By comparison, the ML-estimated enthalpy of formation of the rhenium silicide Re3Si7 is -0.07 eV/atom.
By comparison, the ML-estimated enthalpy of formation of K3Sb2F13 is -2.71 eV/atom.
By comparison, the ML-estimated enthalpy of formation of the gadolinium telluride Gd3Te4 is -1.63 eV/atom.
By comparison, the ML-estimated enthalpy of formation of the strontium gallium nickel oxide Sr5Ga6Ni2O16 is -2.45 eV/atom.